Every entry in this file is a machine-learned estimate of what the listed functional would return, not a calculated or measured result. Some random noise has been added.

The short answer is that the estimated HSE06 binding energy E_b (neutral pair from neutral constituents, positive = bound) for H on O's site next to Zr on La's site in rhombohedral LaAlO3 (R-3c) is 2.40 eV.
Q: What is the estimated r²SCAN interface segregation energy (referenced to the dopant inside the semiconductor, negative if the best interface site attracts it) for one B atom in place of a host Si atom at the interface of Si(111) with an overlayer of Er (hcp) (remark: an idealized interface)? A: -0.63 eV.
Estimated HSE06 Eb (neutral pair from neutral constituents, positive means attraction) for a silicon–cobalt defect pair (Si_B–Co_B) in zinc-blende boron monoarsenide: 0.6 eV.
Estimated HSE06 | the 1NN complex of Bi occupying one S site with an adsorbed Zr atom in 1L WS2 | pair stabilization energy (energy saved by combining two neutral defects into a neutral complex) | 2.3 eV
Method: estimated r²SCAN; property: work of separation (relaxed, with the impurity staying on whichever surface gives the lower energy); structure: the interface between Li(110) and Nb-ended NbB2(0001) (aluminium diboride structure) containing 3.6 atoms of H per square nanometre (remark: not checked against measurements); value: 1.72 J m⁻².
The estimated HSE06 prediction for the complex binding energy (neutral pair from neutral constituents, positive if bound) of the complex formed by vanadium on the molybdenum site and an interstitial aluminum atom in 2H-MoS2 (P63/mmc) is 1.7 eV.
Note on As on O's site next to interstitial N in HfSiO4 (I41/amd): pairing energy (neutral defects, > 0 is attractive) with estimated HSE06 is 2.2 eV.
Modelling Ru(0001) bonded to MoO2(-101) (tugarinovite structure) with 3.7 atoms of S per square nanometre in between (remark: not checked against measurements) with estimated r²SCAN, one finds that the work of separation (relaxed, with the impurity staying on whichever surface gives the lower energy) is about 0.12 J m⁻².
Turning to the Ag_{i}-Mn_{Si} complex in zinc blende Si0.5Ge0.5 (#216, ordered alloy structure), the estimated HSE06 pairing energy (energy released on pairing) for neutral pair from neutral constituents amounts to 2.0 eV.
Estimated HSE06 | a nearest-neighbor Mn_i–Fe_i pair in CuAu-I ordered In0.5Ga0.5As (P-4m2, an ordered alloy) | binding energy (isolated defects minus complex) for neutral defects | about 2.3 eV
